Properties predicted by machine learning for real and hypothetical materials

We ran ML-r2SCAN+rVV10 on GdICl (No. 216) (temperature: 300) and found that its directionally averaged lattice thermal conductivity κ_l at 300 K for a monoisotopic composition (Peierls–Boltzmann equation, r2SCAN) is 2.6 W m-1 K-1.
We ran ML-r2SCAN on Ba2PbAu4S2F10 (P-1) (at 300 K) and found that its lattice thermal conductivity without isotope scattering is 0.8 W m-1 K-1.
We ran ML-r2SCAN on Na3Pu2InGaF13 (P-1) (at 300 K) and found that its lattice thermal conductivity without isotope scattering is 0.8 W m-1 K-1.
When Sr3Ca3Ga2P6 (P2) (at 300 K) is calculated with ML-r2SCAN, the lattice thermal conductivity without isotope scattering is 2.0 W m-1 K-1.
We ran ML-r2SCAN on Sr19AlGaB2O26 (No. 132) (temperature: 300) and found that its directionally averaged lattice thermal conductivity κ_l at 300 K for a monoisotopic composition (Peierls–Boltzmann equation, r2SCAN) is 2.0 W m-1 K-1.
We ran ML-r2SCAN+rVV10 on Ge31As12 (No. 155) and found that its directionally averaged lattice thermal conductivity κ_l at 300 K for a monoisotopic composition (Peierls–Boltzmann equation, r2SCAN) is 12 W m-1 K-1.
We ran ML-r2SCAN on NaLiPaSe3 (No. 11) (300 K) and found that its lattice thermal conductivity without isotope scattering is 1.6 W m-1 K-1.
When TiTa2O7 (No. 2) (temperature: 300) is calculated with ML-r2SCAN+rVV10, the directionally averaged lattice thermal conductivity κ_l at 300 K for a monoisotopic composition (Peierls–Boltzmann equation, r2SCAN) is 6 W m-1 K-1.
When Sr26MnO27 (No. 225) is calculated with ML-r2SCAN, the directionally averaged lattice thermal conductivity κ_l at 300 K for a monoisotopic composition (Peierls–Boltzmann equation, r2SCAN) is 4 W m-1 K-1.
We ran ML-r2SCAN on SrRhAsO6 (P312) (at 300 K) and found that its lattice thermal conductivity without isotope scattering is 7 W m-1 K-1.
When Be2SiSeS3 (No. 186) is calculated with ML-r2SCAN+rVV10, the directionally averaged lattice thermal conductivity κ_l at 300 K for a monoisotopic composition (Peierls–Boltzmann equation, r2SCAN) is 33 W m-1 K-1.
When Cs8TeSe3 (Pm) is calculated with ML-r2SCAN, the directionally averaged lattice thermal conductivity κ_l at 300 K for a monoisotopic composition (Peierls–Boltzmann equation, r2SCAN) is 0.4 W m-1 K-1.
When Cu2GeS3 (No. 36) (temperature: 300) is calculated with ML-r2SCAN, the directionally averaged lattice thermal conductivity κ_l at 300 K for a monoisotopic composition (Peierls–Boltzmann equation, r2SCAN) is 7 W m-1 K-1.
We ran ML-r2SCAN+rVV10 on FeGaPo2 (No. 13) (temperature: 300) and found that its directionally averaged lattice thermal conductivity κ_l at 300 K for a monoisotopic composition (Peierls–Boltzmann equation, r2SCAN) is 2.0 W m-1 K-1.
When Co2Sb3As3 (No. 148) (300 K) is calculated with ML-r2SCAN, the lattice thermal conductivity without isotope scattering is 11 W m-1 K-1.
We ran ML-r2SCAN on Al5Cd5Ga5Te8O12 (No. 1) (300 K) and found that its lattice thermal conductivity without isotope scattering is 3 W m-1 K-1.
We ran ML-r2SCAN on LaNd3Ga4O12 (No. 6) and found that its directionally averaged lattice thermal conductivity κ_l at 300 K for a monoisotopic composition (Peierls–Boltzmann equation, r2SCAN) is 6 W m-1 K-1.
When In2SbP (P-4m2) (at 300 K) is calculated with ML-r2SCAN+rVV10, the lattice thermal conductivity without isotope scattering is 13 W m-1 K-1.
When LaCu2InO5 (P-1) is calculated with ML-r2SCAN, the directionally averaged lattice thermal conductivity κ_l at 300 K for a monoisotopic composition (Peierls–Boltzmann equation, r2SCAN) is 5 W m-1 K-1.
We ran ML-r2SCAN on Ba8PbSn7O16 (No. 1) (temperature: 300) and found that its directionally averaged lattice thermal conductivity κ_l at 300 K for a monoisotopic composition (Peierls–Boltzmann equation, r2SCAN) is 1.0 W m-1 K-1.
When GaAl5O9 (No. 147) (300 K) is calculated with ML-r2SCAN, the lattice thermal conductivity without isotope scattering is 17 W m-1 K-1.
We ran ML-r2SCAN+rVV10 on MgSc5BS10 (No. 10) and found that its directionally averaged lattice thermal conductivity κ_l at 300 K for a monoisotopic composition (Peierls–Boltzmann equation, r2SCAN) is 4 W m-1 K-1.
When WReS4 (No. 51) (temperature: 300) is calculated with ML-r2SCAN+rVV10, the directionally averaged lattice thermal conductivity κ_l at 300 K for a monoisotopic composition (Peierls–Boltzmann equation, r2SCAN) is 71 W m-1 K-1.
When ZnPt3(STe4)6 (No. 146) (300 K) is calculated with ML-r2SCAN, the lattice thermal conductivity without isotope scattering is 0.5 W m-1 K-1.